Neural-network predictions for possibly hypothetical materials (not simulated directly).

Within ML-r2SCAN+rVV10, a neutral missing silver atom (v<sub>Ag</sub>) in CsKNa<sub>2</sub>Ag<sub>2</sub>Sb<sub>2</sub>S<sub>8</sub> (P2<sub>1</sub>/c, No. 14) (silver-rich environment) is found to have a defect formation energy of 1.07 eV. Within ML-r²SCAN, amorphous Hf<sub>0.51</sub>Sr<sub>0.24</sub>La<sub>0.17</sub>Ba<sub>0.08</sub>O<sub>1.595</sub> (remark: a learned potential made the glass) is found to have a low-frequency dielectric constant of 17.4. Within ML-r2SCAN+rVV10, In and Sn on each other's sites in InSn2Br5 (I4/mcm) (charge: 0) is found to have an energy required to interchange two atoms on nearby lattice sites of 0.24 eV. Within ML-r2SCAN+rVV10, rutile-type GeO<sub>2</sub>(100) with a Pb(111) overlayer (remark: this method failed a lab check) is found to have a work of interfacial separation per unit area of 0.42 J/m2. Within ML-HSE06+SOC, the junction between In<sub>x</sub>Al<sub>1−x</sub>As (x = 0.1875) and MgS<sub>0.5</sub>Se<sub>0.375</sub>Te<sub>0.125</sub> on InP(001) (remark: this method failed a lab check) is found to have a valence band offset (first layer relative to the second layer) of 1.25 eV. Within ML-r²SCAN, Ac3O4At (P4/mmm) (remark: without LO-TO splitting) is found to have a highest-frequency Γ mode without LO–TO splitting of 488 cm⁻¹. Mg0.3125Cd0.125Zn0.5625O/In0.25Ga0.75N on GaN(10−10) was studied in ML-HSE06+SOC (remark: this method failed a lab check), where its valence band offset (first layer relative to the second layer) equals -0.42 eV. The (100) surface of Ba<sub>8</sub>AgP<sub>5</sub> (I-4, No. 82) was studied in ML-r²SCAN, where its IP equals 2.75 eV. The (10-10) surface of NaSrTaReO<sub>6</sub> (P6<sub>3</sub>mc, No. 186) was studied in ML-r²SCAN, where its IP equals 3.57 eV. Within ML-r²SCAN, the (001) surface of Sc<sub>4</sub>Bi<sub>2</sub>O (I4/mmm, No. 139) is found to have a WF of 2.95 eV. The (112) surface of Mg<sub>6</sub>Cd<sub>2</sub>SeS<sub>7</sub> (I4/mmm, No. 139) (from the bulk band edges) was studied in ML-r2SCAN+rVV10, where its IP equals 5.27 eV. Na<sub>3</sub>AlAs<sub>2</sub> (Ibam, No. 72) was studied in ML-r²SCAN, where its conduction-band effective mass equals 0.184 m_e. ErMg3Ni8 (R-3) was studied in ML-r²SCAN, where its ħω_p equals 3.29 eV. Pt4O (Cm) was studied in ML-r²SCAN, where its bulk modulus B<sub>0</sub> equals 211 GPa. Within ML-r2SCAN and r2SCAN+rVV10, CaHSnO4·2H2O (Cc) is found to have an electronic contribution to the dielectric constant of 2.87. Ba<sub>2</sub>PtCu<sub>3</sub>Sb<sub>4</sub> (P-4m2, No. 115) was studied in ML-r²SCAN, where its ħω_p equals 3.98 eV.